Predictions of a model fitted to DFT for known or invented materials (not calculations)

Crystal & Space group & System & Functional & Result \\
\hline
Nb3C2 & R-3c & (11-23) surface & ML-RPBE & E$_{ad}$ of H using RPBE -0.97 eV \\
Tb3Cd3C & Fd-3m & (111) surface & an ML model of the study of adsorption in HSE06+D4 (starting from r²SCAN's structures) & HSE06-D4 adsorption energy of CO -2.60 eV \\
YRuO4 & C2/c & (010) surface & an ML model of the study of adsorption in HSE06+D4 (starting from r²SCAN's structures) & HSE06-D4 adsorption energy of OH 1.41 eV \\
Mn$_5$Be$_6$ & Cmmm & (131)-oriented surface & ML-BEEF-vdW, on RPBE's structures & adsorption energy ΔE_N calculated with the BEEF-vdW functional -1.46 eV \\
TaVSi & Pnma & (011)-oriented surface & ML-r2SCAN meta-GGA & energy of nitrogen adsorption with the regularized-restored SCAN (r²SCAN) functional -2.39 eV \\
Pd$_4$FeCo & Cmmm & (010)-oriented surface & ML-BEEF-vdW, on RPBE's structures & adsorption energy ΔE_O calculated with the BEEF-vdW functional 1.24 eV \\
ZrZn$_2$Ga & Pmm2 & (110)-oriented surface & an ML model of the study of adsorption in HSE06+D4 (starting from r²SCAN's structures) & HSE06-D4 adsorption energy of OH -1.46 eV \\
BrZr2Se4 & P2/m & (001) surface & ML-r2SCAN meta-GGA & energy of hydrogen adsorption with the regularized-restored SCAN (r²SCAN) functional 0.36 eV \\
Y$_3$Yb$_3$N & Fd$\bar{3}$m & (111)-oriented surface & ML-r2SCAN meta-GGA & energy of hydrogen adsorption with the regularized-restored SCAN (r²SCAN) functional -1.23 eV \\
HgGa$_2$SiP$_4$ & Pmn2$_1$ & (010)-oriented surface & an ML model of the study of adsorption in HSE06 (starting from r²SCAN's structures) & HSE06 adsorption energy of H 0.47 eV \\
Si$_2$Ni$_3$Sn$_6$Ge$_4$Rh & P2$_1$/m & (11$\bar{1}$)-oriented surface & ML-RPBE & E$_{ad}$ of H using RPBE -0.06 eV \\
HfTaMo6 & Amm2 & (100) surface & ML-r2SCAN meta-GGA & energy of hydrogen adsorption with the regularized-restored SCAN (r²SCAN) functional -1.01 eV \\
BaCoGa$_4$ & Pmma & (001)-oriented surface & ML-RPBE & E$_{ad}$ of S using RPBE -1.94 eV \\
ErSc$_3$Ga$_2$Pt$_6$ & P4/mmm & (110)-oriented surface & an ML model of the study of adsorption in HSE06+D4 (starting from r²SCAN's structures) & ΔE_H* (HSE06+D4) -0.68 eV \\
HfPd$_3$ & Pmmn & (010)-oriented surface & ML-RPBE & OH adsorption energy using the revised PBE functional of Hammer, Hansen and Nørskov -0.82 eV \\
Sr$_6$CuGe$_3$IrPd$_{24}$ & C2/m & (001)-oriented surface & ML-RPBE & E$_{ad}$ of H using RPBE -0.54 eV \\
Ho$_2$Pt$_2$Sc & P4/mbm & (101)-oriented surface & an ML model of the study of adsorption in HSE06 (starting from r²SCAN's structures) & HSE06 adsorption energy of N -2.33 eV \\
ZrGeSi & Cmcm & (021)-oriented surface & ML-RPBE & E$_{ad}$ of S using RPBE -1.40 eV \\
Sc8Te & I4/mmm & (112) surface & ML-BEEF-vdW, on RPBE's structures & adsorption energy ΔE_O calculated with the BEEF-vdW functional -3.79 eV \\
Pd$_2$CeAs$_2$(103) & I4/mmm & - & ML-RPBE & E$_{ad}$ of N using RPBE 0.25 eV \\
Ca2Mg3Cu4 & C2/m & (40-1) surface & ML-RPBE & E$_{ad}$ of O using RPBE -1.88 eV \\
TiMo7N12 & Cm & (20-1) surface & ML-r2SCAN meta-GGA & energy of oxygen adsorption with the regularized-restored SCAN (r²SCAN) functional -0.21 eV \\
Th$_2$N$_2$Te & P6$_3$/mmc & (0001)-oriented surface & ML-RPBE & E$_{ad}$ of S using RPBE -0.58 eV \\
Cu$_5$O$_6$ & C2/m & (10$\bar{1}$)-oriented surface & ML-RPBE & E$_{ad}$ of H using RPBE -1.34 eV \\
Zr2TiY & Cmcm & (150) surface & ML-BEEF-vdW, on RPBE's structures & adsorption energy ΔE_H calculated with the BEEF-vdW functional -1.00 eV \\
fcc Ta & - & (111)-oriented surface & ML-r2SCAN meta-GGA & energy of oxygen adsorption with the regularized-restored SCAN (r²SCAN) functional -2.97 eV \\
V$_5$Si$_4$ & P4$_1$2$_1$2 & (110)-oriented surface & ML-r2SCAN meta-GGA & OH adsorption energy (r2SCAN) -1.61 eV \\
Ba$_2$Nb$_5$O$_9$ & P4/mmm & (103)-oriented surface & ML-RPBE & E$_{ad}$ of H using RPBE -0.65 eV \\
CaMgZnIn & F-43m & (110) surface & an ML model of the study of adsorption in HSE06 (starting from r²SCAN's structures) & CH$_3$ adsorption energy (HSE06) 0.53 eV \\
Ga2Te2S & Fmmm & (010) surface & an ML model of the study of adsorption in HSE06+D4 (starting from r²SCAN+rVV10's structures) & HSE06-D4 adsorption energy of CO -0.26 eV \\
C15b ZrCu$_5$ & - & (311)-oriented surface & ML-r2SCAN meta-GGA & OH adsorption energy (r2SCAN) -1.92 eV \\
Zr$_8$W$_4$Se$_7$S$_{21}$ & Pm & (010)-oriented surface & an ML model of the study of adsorption in HSE06 (starting from r²SCAN's structures) & HSE06 adsorption energy of O 1.22 eV \\